{"compound": "Ho2Si2O7", "space_group": "Fd-3m", "method": "ML-r2SCAN", "A^U": 0.050}
{"compound": "CoLi8Sn2S2", "space_group": "R3m", "method": "ML-r2SCAN", "A^U": 0.76}
{"compound": "Ho3NiGe2", "space_group": "Pnma", "method": "ML-r2SCAN", "A^U": 0.281}
{"compound": "Ru3CoSi2", "space_group": "I-42d", "method": "ML-r2SCAN", "A^U": 0.32}